Machine-learning estimates for materials that may not exist (not simulated directly)

Calculations on SrSm3Fe3Ge2C3 [C2/m, #12] with ML-r²SCAN (remark: 4f levels left out) yield an estimated band gap of 0.00 eV.
Calculations on V2FeCo3Si8 [P-4c2, #116] with ML-r²SCAN yield an estimated band gap of 0.00 eV.
With ML-r2SCAN+rVV10, we obtain for zirconium oxysulfide [P4/nmm, #129] an estimated band gap of 1.13 eV.
With ML-r²SCAN, we obtain for Ir5Pb [R-3m, #166] an estimated band gap of 0.00 eV.
Calculations on In8WN10 [C2/m, #12] with ML-r²SCAN yield an estimated band gap of 0.54 eV.
Calculations on TiV2B2N [Pmmn, #59] with ML-r²SCAN yield an estimated band gap of 0.00 eV.
With ML-r²SCAN, we obtain for Dy5Tc(BO3)6 [P-1, #2] (remark: 4f levels left out) an estimated band gap of 1.14 eV.
With ML-r2SCAN+U, we obtain for K3Co2NpO6 [C2/m, #12] an estimated band gap of 1.56 eV.
With ML-r²SCAN, we obtain for Ba6CaLa3Zn3Ag [P-42m, #111] an estimated band gap of 0.00 eV.
Calculations on ZnAl2SnO5 [Pca21] with ML-r2SCAN+rVV10 yield an estimated band gap of 2.76 eV.
Calculations on Sr2MnInSe5 [Cmc21, #36] with ML-r2SCAN+rVV10 yield an estimated band gap of 0.00 eV.
With ML-r²SCAN, we obtain for BaNi2Pt4Rh2 [P4/mmm] an estimated band gap of 0.00 eV.